formula & symmetry & method & estimated bandgap energy [eV] \\
\hline
trigonal ordered Ta1.75Nb0.25IrO7 & P-3m1, no. 164 & ML-HSE06+D3 & 0.42 \\